Machine-learning estimates, not calculations

crystal	theory	remark	work of separation [J/m²]
ZrRu(100) (Pm-3m) deposited on CuInSe2(110) (I-42d)	ML-predicted r²SCAN+rVV10	this method failed a lab check: work of separation	2.56
RbAlF4(100) (P4/mbm) deposited on BaZnOS(110) (Cmcm)	ML-predicted r²SCAN+rVV10	-	0.59
TaSi2(0001) (P6422) deposited on CuI(110) (F-43m)	ML-predicted r²SCAN+rVV10	this method failed a lab check: work of separation	1.29
CoB(110) (Pnma) deposited on InSbS3(001) (Pnma)	ML-predicted r²SCAN+rVV10	this method failed a lab check: work of separation	1.54
interface between Ru(0001) and Ca-terminated CaTiO3(010) (orthorhombic perovskite structure)	ML-predicted r²SCAN+rVV10	this method failed a lab check: a work of adhesion's change between two substrates	1.11
Nb3B2(110) (P4/mbm) deposited on Ti3O(0001) (P-31c)	ML-predicted r²SCAN+rVV10	-	5.57
Ti3AlN(110) (Pm-3m) deposited on Zr5Al3C(10-11) (P63/mcm)	ML-predicted r²SCAN+rVV10	-	3.73
Pm(0001) (P63/mmc) deposited on Ho(0001) (P63/mmc)	ML-predicted r²SCAN+rVV10	-	2.28
BiInO3(100) (Pna21) deposited on MoSe2(0001) (P63/mmc)	ML-predicted r²SCAN+rVV10	-	0.4
Cu(110) (Fm-3m) deposited on ZrO2(111) (Fm-3m)	ML-predicted r²SCAN+rVV10	this method failed a lab check: work of separation	1.08
MgSe2(100) (Pa-3) deposited on BaZrO3(100) (Pm-3m)	ML-predicted r²SCAN+rVV10	-	0.67
CoPt(001) (P4/mmm) deposited on NiBr2(0001) (R-3m)	ML-predicted r²SCAN+rVV10	this method failed a lab check: work of separation	0.45